AlAs0.1875Sb0.8125/In0.3125Al0.4375Ga0.25As0.625P0.375 heterojunction grown on GaSb(001) / ML-HSE06 + spin-orbit coupling (remark: this method failed a lab check) / valence band discontinuity ΔE_v (positive if higher in AlAs0.1875Sb0.8125): 0.15 eV
Li4Pr2SbO2I3 [P-4m2, #115] / ML-r2SCAN+rVV10 / shear modulus of elasticity: 21.6 GPa
CuTi4N2S [P-6m2, #187] / ML-r2SCAN, quasi-harmonic to first order / r²SCAN orientation-averaged coefficient of linear thermal expansion at room temperature: 9.1 ×10⁻⁶ K⁻¹
tantalum nitride (Ta5N3) [P321, #150] / ML-HSE06 / estimated E_g: 0.00 eV
CeAgP4O12 [P2_1/c, #14] / ML-r2SCAN+U (remark: without LO-TO splitting) / ω_max(Γ): 1310 cm-1
platinum selenide (PtSe) [R-3m, #166], (10-17) slab / an ML model of the study of adsorption in HSE06 (starting from r2SCAN's structures) / energy of hydrogen adsorption with the Heyd–Scuseria–Ernzerhof (HSE06) functional: -0.16 eV
chromium nitride (CrN2) [P6_3/mmc, #194] / ML-r2SCAN / isotopically pure average lattice thermal conductivity at room temperature (r2SCAN, BTE): 196 W/m·K
NbPd3Sn3 intermetallic [R-3m, #166] / ML-r2SCAN / formation energy: -0.33 eV atom⁻¹
TiPd6Pt intermetallic [P4/mmm, #123] / ML-r2SCAN / formation energy: -0.37 eV atom⁻¹
crystalline Ni3Tl in contact with amorphous HfO2 / ML-r2SCAN (remark: a learned potential made the glass; this method failed a lab check) / WF_eff: 4.34 eV
ZnNi3Ge2 [P21/m], (010) surface / ML-r2SCAN / surface energy per unit area: 1.29 J m⁻²
potassium strontium zirconium oxide (K2SrZr10O22) [Cm, #8] / ML-r2SCANh / formation energy: -3.54 eV atom⁻¹